Estimates for ideal, clean interfaces

Within ML-predicted r2SCAN+rVV10, YbHg(110) (Pm-3m)/YB₆(110) (Pm-3m) is found to have an ideal work of separation of 2.55 J m-2.
Within ML-predicted r2SCAN+rVV10, CoSn₂(101) (I4/mcm)/TbZn(111) (Pm-3m) is found to have an ideal work of separation of 2.43 J m-2.
Within ML-predicted r2SCAN+rVV10, KGa₃(112) (I-4m2)/MoS₂(0001) (P6₃/mmc) is found to have an ideal work of separation of 0.39 J m-2.
Within ML-predicted r2SCAN+rVV10, P63/mmc Ti2GaC(10-10) on F-43m BP(100) (remark: this method failed a lab check: work of separation) is found to have an ideal work of separation of 2.79 J m-2.
W₅Si₃(100) (I4/mcm)/TmIn₃(110) (Pm-3m) was studied in ML-predicted r2SCAN+rVV10, where its ideal work of separation equals 2.48 J m-2.
NbRu(101) (P4/mmm)/FeSi(100) (P2₁3) was studied in ML-predicted r2SCAN+rVV10 (remark: this method failed a lab check: work of separation), where its ideal work of separation equals 4.88 J m-2.
PtIn₂(111) (Fm-3m)/Si(111) (Fd-3m) was studied in ML-predicted r2SCAN+rVV10 (remark: this method failed a lab check: work of separation), where its ideal work of separation equals 2.07 J m-2.
V(110) (Im-3m)/CuS₂(100) (Pa-3) was studied in ML-predicted r2SCAN+rVV10, where its ideal work of separation equals 5.01 J m-2.
Ru(0001) (P6₃/mmc)/AlP(111)A (F-43m) was studied in ML-predicted r2SCAN+rVV10 (remark: this method failed a lab check: work of separation), where its ideal work of separation equals 2.82 J m-2.
Within ML-predicted r2SCAN+rVV10, PtSe₂(0001) (P-3m1)/NdGa₂(0001) (P6/mmm) is found to have an ideal work of separation of 2.01 J m-2.
MgCu₂(111) (Fd-3m)/AlInAs₂(001) (P-4m2) [zincblende (100)] was studied in ML-predicted r2SCAN+rVV10 (remark: this method failed a lab check: work of separation), where its ideal work of separation equals 1.62 J m-2.
Within ML-predicted r2SCAN+rVV10, Fm-3m NdTe(100) on F-43m ZnTe(110) (remark: this method failed a lab check: work of separation) is found to have an ideal work of separation of 0.56 J m-2.
Within ML-predicted r2SCAN+rVV10, I4/mmm WSi2(001) on Pm-3m YbIn(110) is found to have an ideal work of separation of 2.55 J m-2.
Within ML-predicted r2SCAN+rVV10, Fm-3m HoTe(100) on F-43m LiAlSi(110) (remark: this method failed a lab check: work of separation) is found to have an ideal work of separation of 1 J m-2.
Nb₃Ge(110) (Pm-3n)/TiTc(110) (Pm-3m) was studied in ML-predicted r2SCAN+rVV10, where its ideal work of separation equals 4.87 J m-2.
CaCd₂P₂(0001) (P-3m1)/ZrSe₃(001) (P2₁/m) was studied in ML-predicted r2SCAN+rVV10, where its ideal work of separation equals 0.53 J m-2.
TiAl₃(101) (I4/mmm)/PbI₂(0001) (P6₃mc) [4H polytype] was studied in ML-predicted r2SCAN+rVV10 (remark: this method failed a lab check: work of separation), where its ideal work of separation equals 0.88 J m-2.
Ge(100) (Fd-3m)/RbLuSe₂(11-20) (R-3m) was studied in ML-predicted r2SCAN+rVV10, where its ideal work of separation equals 0.82 J m-2.
Within ML-predicted r2SCAN+rVV10, RbHoS₂(0001) (R-3m)/CaSb₂O₆(10-11) (P-31m) is found to have an ideal work of separation of 0.41 J m-2.
ZnO(11−20) (wurtzite type) with a Rh(111) overlayer was studied in ML-predicted r2SCAN+rVV10 (remark: this method failed a lab check: a work of adhesion's change between two substrates), where its ideal work of separation equals 1.69 J m-2.
NdMg₂(100) (Fd-3m)/PbZrO₃(001) (Pbam) was studied in ML-predicted r2SCAN+rVV10 (remark: this method failed a lab check: work of separation), where its ideal work of separation equals 2.08 J m-2.
Ni₃Sn₄(100) (C2/m)/CaMoO₄(101) (I4₁/a) was studied in ML-predicted r2SCAN+rVV10 (remark: this method failed a lab check: work of separation), where its ideal work of separation equals 1.05 J m-2.
Gd₂BiO₂(001) (I4/mmm)/NbB₂(0001) (P6/mmm) was studied in ML-predicted r2SCAN+rVV10, where its ideal work of separation equals 3.28 J m-2.
NbPd₃(112) (I4/mmm)/TaTe₂(20-1) (C2/m) was studied in ML-predicted r2SCAN+rVV10, where its ideal work of separation equals 1.49 J m-2.